ML-r²SCAN predicts that a neutral O vacancy (VO) in zinc rhenium oxide (ZnReO3) (space group R32, #155) (O-rich regime) has a defect formation enthalpy ΔHf of 4.21 eV.